All values below are estimates from a machine-learned model of what the named method would give, not calculations or measurements. Some random noise has been added.

Q: What is the ML-predicted HSE06 complex binding energy (neutral defects, positive means attraction) for a Mn interstitial neighboring a Pd-for-Hf substitution in hafnon (HfSiO4)? A: about 7.14 eV.
We consider $\mathrm{Mn_{Ca}}$–$\mathrm{W_{Ca}}$ in calcium fluoride (CaF$_2$) (#225), for which the ML-predicted HSE06 E$_{bind}$ (isolated defects minus complex) for neutral pair from neutral constituents is 1.4 eV.
What does ML-predicted r2SCAN give for the segregation energy (final minus initial energy as the dopant leaves the semiconductor interior for the best interface site) of a single Cu interstitial placed at the Na-on-SiGe(001) interface (remark: an idealized interface)? -1.4 eV.
For reference, the ML-predicted r2SCAN interface segregation energy (referenced to the dopant inside the semiconductor, negative if the best interface site attracts it) for the Mn interstitial at the interface between Cu3Se2 and Si(001) (remark: an idealized interface) is -0.7 eV.
